Surrogate-model predictions for materials that may not exist.

Ni2In2Ag (P21/m) | ML-r²SCAN | L* value 76.8
tetragonal Al3Co2In (P4/mmm, No. 123) | ML-r²SCAN | L* value 77.8
hexagonal B2CaFe6LaPd2 (P6/mmm, No. 191) | ML-r²SCAN | L* value 77.7
cubic CuMgZn2 (F-43m, No. 216) | ML-r²SCAN | L* value 89.5